Please note that all values here are machine-learned estimates of the indicated method's results, not actual calculations or measurements. Some random noise has been added.

The ML-predicted HSE06 prediction for the defect binding energy (pair and separate parts all uncharged, positive means bound) of an extra Li atom between lattice sites adjacent to vanadium at a site normally held by Ge in SiGe is 0.7 eV.
Applied to the complex formed when interstitial F joins the vacancy-centred S3V cluster in Ge (Fd-3m), ML-predicted HSE06 gives the trapping energy (energy released when the neutral cluster binds one more neutral interstitial) as 2.0 eV.
If you need the incremental interstitial binding energy for the defect in germanium made by adding an extra Au atom between lattice sites to a vacancy whose nearest neighbours include two Al (remark: all defects neutral), ML-predicted HSE06 gives about 4.5 eV.
ML-predicted HSE06 predicts the stepwise interstitial binding energy for Au at an interstitial site attached to a vacancy whose nearest neighbours include one Bi in Ge (Fd-3m) (remark: all defects neutral) to be about 3.8 eV.
Turning to germanium containing an interstitial S atom attached to a cluster of four Sn substituted next to a vacancy (remark: all defects neutral), the ML-predicted HSE06 incremental interstitial binding energy amounts to about 2.6 eV.
If you need the neutral-state binding energy for As on the Ge sublattice as a nearest neighbour of Mg occupying one Ge site in Ge, ML-predicted HSE06 gives 1.8 eV.
Estimated complex binding energy (sum of the two neutral formation energies minus that of the neutral pair) for substitutional Pd on the Ge site with the P_Si substitutional defect as its nearest neighbour in SiGe, ordered as zinc blende (the real alloy is random) (ML-predicted HSE06): 1.5 eV.
The binding energy (drop in energy from two distant neutral defects to one neutral pair) that ML-predicted HSE06 assigns to a substitutional Na atom as a nearest neighbour of Ag at an interstitial site in Ge (Fd-3m) is 3.1 eV.
Using ML-predicted HSE06, we find that the interstitial detachment energy (cost of moving the added interstitial far from the cluster, all species neutral) for an extra Na atom between lattice sites added to the Ga2V cluster in Ge (Fd-3m) is about 1.7 eV.
Question: For an interstitial Co atom bound to the vacancy-centred InV cluster in silicon, what is the neutral-interstitial binding energy in ML-predicted HSE06? Answer: about 2.6 eV.
When a pair of adjacent defects in germanium comprising a substitutional B atom and the Fe_i defect (remark: all defects neutral) is treated with ML-predicted HSE06, the pairwise binding energy is about 1.2 eV.
When a vacant site bordered by two In and one Zn in substitutional positions in Ge is treated with ML-predicted HSE06, the total complex binding energy (summed formation energies of the neutral constituents minus that of the neutral cluster) is about 2.8 eV.
The short answer is that the ML-predicted HSE06 capture energy (drop in energy on adding one neutral interstitial to the neutral cluster) for an interstitial Cu atom attached to a dopant-vacancy complex of composition Al4V in silicon is about 2.07 eV.
Applied to the SbZnV cluster in Si (Fd-3m) (remark: all defects neutral), ML-predicted HSE06 gives the cumulative binding energy as about 3.6 eV.
We consider one Pd atom in place of a host Ge atom immediately neighbouring Te occupying one Ge site in Ge (Fd-3m), for which the ML-predicted HSE06 neutral-state binding energy is 1.8 eV.
Question: For Se occupying one Si site with Mo on the Si sublattice as its nearest neighbour in Si (Fd-3m), what is the binding energy (drop in energy from two distant neutral defects to one neutral pair) in ML-predicted HSE06? Answer: 2.02 eV.
